Output of a DFT surrogate for real and hypothetical materials (not calculations).

| Compound | Symmetry | System | Theory | Remark | Result |
|---|---|---|---|---|---|
| C6H5O2Cl | P-1 | - | ML-r²SCAN+rVV10 | without LO-TO splitting | highest optical phonon frequency at Γ 3248 cm⁻¹ |
| RhIr(BO3)2 | R-3 | - | ML-r2SCAN | - | electron effective mass m* 2.46 m0 |
| Li5Si2 | R-3m | (0001) surface | ML-r²SCAN+rVV10 | - | surface energy γ 0.66 J/m² |
| Ni2BiTe2 | P63/mmc | - | ML-PBEsol + SOC | - | electrical resistivity at 300 K 28.6 μΩ-cm |
| Sr2YGaS5 | Cmc21 | Sr/S site exchange, charge: 0 | ML-r²SCAN+rVV10 | - | formation energy of a close antisite pair 6.97 eV |
| W2B on InAs(110) | - | - | ML-r2SCAN | - | interfacial energy σ 2.02 J/m² |
| Sr | Im-3m | dilute limit of Ba doping | ML-r2SCAN | - | enthalpy of solution from the pure element 0.45 eV |
| Ca3B2N4 | R-3m | - | ML-r2SCAN | - | direction-averaged phonon thermal conductivity of the isotopically pure crystal at room temperature from the Boltzmann transport equation with r2SCAN 3.9 W/mK |
| Ba5Zr2Bi3TeSe8 | P3m1 | - | ML-r2SCAN | - | rigidity modulus 20.2 GPa |
| La4P3 | I-43d | neutral P vacancy, P-rich | ML-r²SCAN+rVV10 | - | formation energy E_f 4.33 eV |
| Cs2Cd3Te4 | P2/c | - | ML-r²SCAN+rVV10 | - | direction-averaged phonon thermal conductivity of the isotopically pure crystal at room temperature from the Boltzmann transport equation with r2SCAN 0.40 W/mK |
| FeBi3O6 | P-1 | (10-2) facet | ML-r2SCAN | - | IP 4.71 eV |
| Mn | Im-3m | dilute limit of Si doping | ML-r2SCAN | - | enthalpy of solution from the pure element -0.81 eV |
| LaCoGe3 | I4mm | - | ML-r2SCAN | - | ωp 3.46 eV |
| RaSb2F12 | P-1 | (001) surface | ML-r²SCAN+rVV10 | - | surface energy γ 0.18 J/m² |
| Hg2MgO2S | Cmc21 | - | ML-r²SCAN+rVV10 | - | estimated band gap 0.27 eV |
| Cr2GeVS6 | C2/m | - | ML-r2SCAN | without LO-TO splitting | highest optical phonon frequency at Γ 365 cm⁻¹ |
| AcCu3Ga2Rh2O12 | Pn-3 | - | ML-r2SCAN | - | r2SCAN high-frequency relative permittivity 13.3 |
| Co6CeU2N6 | P-3 | - | ML-HSE06 | - | estimated band gap 0.00 eV |
| BaZn(SeO4)2 | P-3 | - | ML-r2SCAN | - | effective mass of holes 3.4 m0 |
| Nb15Ga4Co5Si7 | P63mc | (10-10) facet | ML-r2SCAN | - | electron work function 4.40 eV |
| double-layer BiCl3 | - | - | ML-r²SCAN+rVV10 | this method failed a lab check | work of separation 0.192 J/m² |
| In0.125Al0.6875Ga0.1875N/Al0.5Ga0.5N on GaN(10−10) | - | - | ML-HSE06 + SOC | this method failed a lab check | electron barrier from the first layer into the second layer 0.17 eV |
| Tl on AlSb(001) | - | - | ML-r2SCAN | - | interfacial energy σ 0.54 J/m² |
| Sc2Te3 | C2/m | Sc-site Fe | ML-HSE06 | further charges may be stable | (+1/0) CTL above the VBM 0.01 eV |
| a-La0.7Sc0.3O1.5/GaN stack | - | - | ML-r²SCAN with hybrid band edges | a learned potential made the glass; this method failed a lab check | conduction band offset (barrier for electrons) 1.74 eV |
| Ca2MgBi2 | Cmc21 | (100) facet, from the bulk band edges | ML-r²SCAN+rVV10 | - | IP 3.87 eV |
| glassy SiAlYTaOxNy (Si:Al:Y:Ta = 49:25:15:11, O:N = 80:20) | - | - | ML-r2SCAN | a learned potential made the glass | energy of formation -2.67 eV atom⁻¹ |
| solid solution of indium in molybdenum at a temperature of 550 K | - | - | ML-r2SCAN | - | grain-boundary segregation free energy ΔG_seg -0.94 eV |
| WAs2Te2 | P3m1 | (11-20) facet | ML-r2SCAN | - | surface energy γ 0.86 J/m² |
| TlPbCuAs2S5 | P-1 | (1-10) facet | ML-r2SCAN | - | surface energy γ 0.20 J/m² |
| bilayer NbFe2Te2 | - | - | ML-r²SCAN+rVV10 | this method failed a lab check | work of separation 0.370 J/m² |